crystal & theory & remark & electron barrier [eV] \\
\hline
AuGe on SiGe(001) & ML-r2SCAN with HSE06 band edges & this method failed a lab check & 0.80 \\
interface between hafnium carbide and silicon (001) & ML-r2SCAN with HSE06 band edges & this method failed a lab check & 0.33 \\
interface between Ru$_2$Si and Cd$_2$SeTe (110) & ML-r2SCAN with HSE06 band edges & this method failed a lab check & -0.19 \\
LaPt5 on GaN(000-1) & ML-r2SCAN with HSE06 band edges & this method failed a lab check & 2.10 \\
interface between Zr$_2$Cu and F-terminated diamond (111) & ML-r2SCAN with HSE06 band edges & this method failed a lab check & 0.59 \\
Mo on 3C-SiC(001) & ML-r2SCAN with HSE06 band edges & this method failed a lab check & 0.51 \\
interface between Yb$_3$Si$_5$ and gallium nitride (0001) & ML-r2SCAN with HSE06 band edges & this method failed a lab check & 0.91 \\
interface between RuZn$_3$ and germanium (111) & ML-r2SCAN with HSE06 band edges & this method failed a lab check & 0.65 \\
interface between YCo$_5$ and cadmium selenide (10$\bar{1}$0) & ML-r2SCAN with HSE06 band edges & this method failed a lab check & -0.30 \\
interface between VPd$_2$ and InGaP$_2$ (110) & ML-r2SCAN with HSE06 band edges & this method failed a lab check & 0.87 \\
interface between Fe$_3$Pt and aluminum phosphide (110) & ML-r2SCAN with HSE06 band edges & this method failed a lab check & 0.70 \\
interface between NbNi$_3$ and gallium nitride (0001) & ML-r2SCAN with HSE06 band edges & this method failed a lab check & 1.04 \\